Machine-learning estimates, not calculations

sapphire (Al2O3), defect pair of hafnium incorporated on the aluminum sublattice and copper in an interstitial position | estimated HSE06 (remark: shallow levels aren't counted) | transition level above valence band (0/-1): 7.28 eV
beta-Ga2O3 in C2/m, defect pair of rhenium incorporated on the gallium sublattice and selenium incorporated on the oxygen sublattice | ML-predicted HSE06 (remark: shallow levels aren't counted) | transition level above valence band (+1/0): 3.46 eV
2H-AlN, defect pair of oxygen incorporated on the nitrogen sublattice and yttrium incorporated on the aluminum sublattice | ML-HSE06 (remark: shallow levels aren't counted) | transition level above valence band (+1/0): 4.93 eV
alpha-quartz SiO2, defect pair of rhenium incorporated on the silicon sublattice and an oxygen-site vacancy | ML-estimated HSE06 (remark: shallow levels aren't counted) | transition level above valence band (0/-1): 5.91 eV
zinc-blende BN, defect pair of indium incorporated on the boron sublattice and tungsten incorporated on the boron sublattice | ML-HSE06 (remark: shallow levels aren't counted) | transition level above valence band (+1/0): 4.21 eV
Si2N2O in Cmc2_1, defect pair of carbon incorporated on the oxygen sublattice and lanthanum incorporated on the silicon sublattice | surrogate HSE06 (remark: shallow levels aren't counted) | transition level above valence band (-2/-3): 4.67 eV
monoclinic ZrO2 in P2_1/c, defect pair of manganese incorporated on the zirconium sublattice and nitrogen incorporated on the oxygen sublattice | surrogate HSE06 (remark: shallow levels aren't counted) | transition level above valence band (+4/+3): 1.17 eV
wurtzite GaN, defect pair of hafnium incorporated on the gallium sublattice and fluorine in an interstitial position | ML-HSE06 (remark: shallow levels aren't counted) | transition level above valence band (+1/0): 0.23 eV
zinc-blende GaAs in F-43m, Nb on Ga's site next to Si on Ga's site | surrogate HSE06 (remark: shallow levels aren't counted) | transition level above valence band (+3/+2): 0.11 eV
rutile GeO2, defect pair of gallium incorporated on the germanium sublattice and yttrium incorporated on the germanium sublattice | ML-HSE06 (remark: shallow levels aren't counted) | transition level above valence band (-1/-2): 1.27 eV
HfO2 in Pca2_1, defect pair of yttrium incorporated on the hafnium sublattice and fluorine in an interstitial position | surrogate HSE06 (remark: shallow levels aren't counted) | transition level above valence band (0/-1): 1.18 eV
wurtzite ZnO in P6_3mc, defect pair of phosphorus incorporated on the zinc sublattice and silicon incorporated on the zinc sublattice | ML-estimated HSE06 (remark: shallow levels aren't counted) | transition level above valence band (+5/+3): 1.1 eV
2H-WSe2 in P6_3/mmc, defect pair of calcium incorporated on the tungsten sublattice and tantalum incorporated on the tungsten sublattice | estimated HSE06 (remark: shallow levels aren't counted) | transition level above valence band (-1/-2): 0.87 eV